Estimates from a network trained on simulations for possibly hypothetical materials (not calculations).

ML-HSE gives the (10-10) BaAlPO₅ surface in P3₁21 (from the bulk band edges) an ionisation energy of 8.0 eV.
ML-r²SCAN predicts that the (11-23) surface of Ra2Zr7O16 in R-3 (from the bulk band edges) has an ionisation energy of 6.3 eV.
ML-r²SCAN predicts that the (010) SrH₄As₂O₈ surface in P-1 (from the bulk band edges) has an ionisation energy of 7.9 eV.
ML-r²SCAN predicts that the (120) tetragonal double perovskite Ba₂HoTaO₆ surface (from the bulk band edges) (remark: 4f levels left out) has an ionisation energy of 4.9 eV.
ML-r²SCAN gives the (0001) SrMgSO surface in R-3m (from the bulk band edges) an ionisation energy of 4.7 eV.
ML-r²SCAN predicts that the (130) SrCuBiTe₃ surface in Cmcm (from the bulk band edges) has an ionisation energy of 4.3 eV.
ML-r²SCAN predicts that the (011) surface of MgMoO3 in P-1 (from the bulk band edges) has an ionisation energy of 5.0 eV.
ML-HSE gives the (110) surface of Cs3KRe2N6 in Cmc21 (from the bulk band edges) an ionisation energy of 3.5 eV.